# Output of a DFT surrogate for real and hypothetical materials

Crystal, Space group, Method, Pugh ratio (K/G)
CaAl4S7, Pmn2_1, ML-r2SCAN, 1.55
CsAsSe6S6, P1, ML-r²SCAN+rVV10, 2.10
UFe8Zn4, I4/mmm, ML-r2SCAN, 2.76
Hf2Sc3MgN6, C2/m, ML-r2SCAN, 1.28
ErZnPd, P63mc, ML-r2SCAN, 3.82
La5Ga6Ag7Sb4Au3, Pm, ML-r2SCAN, 2.44
AgRhF4, P21/c, ML-r2SCAN, 2.90
Si2GeS3O3, Aea2, ML-r²SCAN+rVV10, 1.49
GaPtOsSc, I-4m2, ML-r2SCAN, 2.34
NiCu2HfN2O10, C2/c, ML-r2SCAN, 2.43
Ir2Sc7Se2, Imm2, ML-r2SCAN, 2.19
Nb6Ti11Mg3Hf6, Immm, ML-r2SCAN, 2.61